# ML estimates

At the ML-r²SCAN level, the interface between HfRh and SiO2 (remark: a learned potential made the glass; this method failed a lab check) shows an effective work function of the metal on the dielectric of 3.93 eV.